Machine-learning estimates for possibly hypothetical materials (not calculations).

an ML model of a learned potential gives amorphous S65Ge30Sb5 a mass per unit volume of 2.70 g cm⁻³. an ML model of a learned potential gives amorphous Al38Si31Sc22Ti9 oxide a mass per unit volume of 2.88 g cm⁻³. an ML model of a learned potential gives amorphous Al2O3-SiO2-Ta2O5 (molar ratio 30.6:61.1:8.3) a mass per unit volume of 3.11 g cm⁻³. an ML model of a learned potential gives amorphous Sc38Al36Ta16Si10 oxide a mass per unit volume of 4.26 g cm⁻³. an ML model of a learned potential gives amorphous Te56As22Se22 a mass per unit volume of 5.24 g cm⁻³. an ML model of a learned potential predicts that amorphous S56As44 has a mass per unit volume of 3.06 g cm⁻³. an ML model of a learned potential predicts that amorphous As50S44Te6 has a mass per unit volume of 3.51 g cm⁻³. an ML model of a learned potential gives amorphous As10Ge5Al5Te80 a mass per unit volume of 5.49 g cm⁻³. an ML model of a learned potential gives amorphous SiO2-Al2O3-Ta2O5 (molar ratio 74.2:18.9:6.9) a mass per unit volume of 2.89 g cm⁻³. an ML model of a learned potential gives amorphous Si0.45Y0.28Sc0.27O1.23N0.33 a mass per unit volume of 3.75 g cm⁻³. an ML model of a learned potential gives amorphous GeO2-Sc2O3 (molar ratio 75:25) a mass per unit volume of 3.72 g cm⁻³. an ML model of a learned potential gives amorphous As56S33Se11 a mass per unit volume of 3.61 g cm⁻³. an ML model of a learned potential predicts that amorphous TiO2-doped SiO2 (21 mol% TiO2) has a mass per unit volume of 2.37 g cm⁻³. an ML model of a learned potential predicts that amorphous As24Ge15Si12Te49 has a mass per unit volume of 4.86 g cm⁻³. an ML model of a learned potential predicts that amorphous As66Al34 oxide has a mass per unit volume of 3.26 g cm⁻³. an ML model of a learned potential predicts that amorphous Ge21As11Se46Te22 has a mass per unit volume of 4.45 g cm⁻³. an ML model of a learned potential gives amorphous Se71As19Sb10 a mass per unit volume of 4.50 g cm⁻³. an ML model of a learned potential gives amorphous Te61Si30Ge9 a mass per unit volume of 4.33 g cm⁻³. an ML model of a learned potential predicts that amorphous Si0.87Sc0.07Al0.06O0.97N0.65 has a mass per unit volume of 2.72 g cm⁻³. an ML model of a learned potential gives amorphous Al2O3-SiO2-Y2O3 (molar ratio 38.2:52.9:8.8) a mass per unit volume of 2.93 g cm⁻³. an ML model of a learned potential gives amorphous TiO2-doped SiO2 (14 mol% TiO2) a mass per unit volume of 2.27 g cm⁻³. an ML model of a learned potential predicts that amorphous As59Y29Ta12 oxide has a mass per unit volume of 4.62 g cm⁻³. an ML model of a learned potential predicts that amorphous Se61Si16Ge15Sb8 has a mass per unit volume of 3.94 g cm⁻³. an ML model of a learned potential gives amorphous Si0.79Mg0.21O1.28N0.34 a mass per unit volume of 2.55 g cm⁻³.